Sn3GeS4 (Pm) was studied in ML-r2SCAN+rVV10, where its lattice vibrational free energy at 298 K equals -34 meV per atom.
Within ML-DFT-r2SCAN, NbNi2Au (P4/mmm) is found to have an elastic modulus c11 of 268 GPa.